Machine-learning estimates, not calculations

film of Fm-3m ScS(100) on Fm-3m VH2(111)
functional: surrogate r2SCAN+rVV10
work of interfacial separation: 1.14 J/m²

film of Im-3m W(100) on R-3m ScAlCO(01-12)
functional: surrogate r2SCAN+rVV10
remark: this method failed a lab check: work of separation
work of interfacial separation: 2.62 J/m²

film of I41md NbAs(001) on Fd-3m SrPd2(100)
functional: surrogate r2SCAN+rVV10
work of interfacial separation: 2.86 J/m²

film of R-3c Ga2O3(01-12) on Pna21 MgGeN2(010)
functional: surrogate r2SCAN+rVV10
work of interfacial separation: 3.17 J/m²

film of Fm-3m ZrN(100) on P42/mnm TiO2(100)
functional: surrogate r2SCAN+rVV10
remark: this method failed a lab check: work of separation
work of interfacial separation: 1.6 J/m²

Be(0001) on LaPO4(001) (monazite structure)
functional: surrogate r2SCAN+rVV10
remark: this method failed a lab check: a work of adhesion's change between two substrates
work of separation (WoS): 0.66 J/m²

film of R-3m B(01-12) on Pnma Sr2Si(100)
functional: surrogate r2SCAN+rVV10
work of interfacial separation: 2.26 J/m²

film of P63mc AlN(11-20) on R3m MoS2(0001)
functional: surrogate r2SCAN+rVV10
work of interfacial separation: 0.44 J/m²

Al(111) coating on orthorhombic perovskite-structured CaTiO3(001)
functional: surrogate r2SCAN+rVV10
remark: this method failed a lab check: a work of adhesion's change between two substrates
work of separation (WoS): 1.12 J/m²

film of P4/nmm InBi(001) on Fd-3m TiW(100) [bcc (100)]
functional: surrogate r2SCAN+rVV10
work of interfacial separation: 2.5 J/m²

P21/m ZrSe3(101) on P-43m Cu3VSe4(100)
functional: surrogate r2SCAN+rVV10
work of interfacial separation: 0.58 J/m²

Fd-3m LuIr2(111) on Pm-3m YAg(111)
functional: surrogate r2SCAN+rVV10
work of interfacial separation: 4.4 J/m²

Fd-3m ZrMo2(110) on P63/mmc WS2(0001)
functional: surrogate r2SCAN+rVV10
remark: this method failed a lab check: work of separation
work of interfacial separation: 1.66 J/m²

film of P4/mbm Mo3B2(201) on Fm-3m Co2MnSn(110)
functional: surrogate r2SCAN+rVV10
work of interfacial separation: 4.37 J/m²

film of Im-3m Ta(100) on C2/m Sr2Ru3O10(100)
functional: surrogate r2SCAN+rVV10
work of interfacial separation: 3.98 J/m²

film of Fm-3m ZrN(100) on R32 Ni3Se2(01-12)
functional: surrogate r2SCAN+rVV10
work of interfacial separation: 1.17 J/m²

film of P4/nmm LaOBr(001) on P63/mmc InGaO3(11-20)
functional: surrogate r2SCAN+rVV10
work of interfacial separation: 0.46 J/m²

film of I41/amd WB(001) on Pm-3m SrTiO3(100)
functional: surrogate r2SCAN+rVV10
remark: this method failed a lab check: work of separation
work of interfacial separation: 1.46 J/m²

film of Fddd Sc2Te3(001) on P63/mmc SrIn2P2(0001)
functional: surrogate r2SCAN+rVV10
work of interfacial separation: 0.98 J/m²

film of Fm-3m Ni(100) on P63/mmc MoSe2(0001)
functional: surrogate r2SCAN+rVV10
remark: this method failed a lab check: work of separation
work of interfacial separation: 1.52 J/m²

film of P63/mmc Mg(0001) on R-3m KPrO2(0001)
functional: surrogate r2SCAN+rVV10
remark: this method failed a lab check: work of separation
work of interfacial separation: 0.26 J/m²

film of Pbcn Mo2C(010) on P6/mmm MgB2(10-10)
functional: surrogate r2SCAN+rVV10
work of interfacial separation: 4.57 J/m²

film of Pm-3m TmTl(111) on P63/mmc CaIn2P2(0001)
functional: surrogate r2SCAN+rVV10
remark: this method failed a lab check: work of separation
work of interfacial separation: 1.91 J/m²

film of Fm-3m Co2FeAl(100) on Pm-3m TmMg(100)
functional: surrogate r2SCAN+rVV10
work of interfacial separation: 3.66 J/m²

Cd(0001) coating on SiO2(0001) (quartz type)
functional: surrogate r2SCAN+rVV10
remark: this method failed a lab check: a work of adhesion's change between two substrates
work of separation (WoS): 0.23 J/m²

Cmcm YSi(010) on P63/mmc NiSb(10-11)
functional: surrogate r2SCAN+rVV10
work of interfacial separation: 3.2 J/m²

film of P6/mmm ThNi2(10-11) on Pm-3m YZn(110)
functional: surrogate r2SCAN+rVV10
work of interfacial separation: 2.63 J/m²

film of Fm-3m HfN(100) on Ibam Ba2ZnSb2(010)
functional: surrogate r2SCAN+rVV10
remark: this method failed a lab check: work of separation
work of interfacial separation: 0.9 J/m²

film of Pnnm CrB4(001) on R-3m Ge4As2Te7(0001)
functional: surrogate r2SCAN+rVV10
remark: this method failed a lab check: work of separation
work of interfacial separation: 1.22 J/m²

film of I4/mcm Ta2B(001) on P63/mcm Sc5Si3(0001)
functional: surrogate r2SCAN+rVV10
work of interfacial separation: 3.42 J/m²

film of Fm-3m Ni(111) on P-3m1 CaI2(0001)
functional: surrogate r2SCAN+rVV10
remark: this method failed a lab check: work of separation
work of interfacial separation: 0.42 J/m²

P63/mmc MoS2(0001) on P21/c TaON(100)
functional: surrogate r2SCAN+rVV10
work of interfacial separation: 0.32 J/m²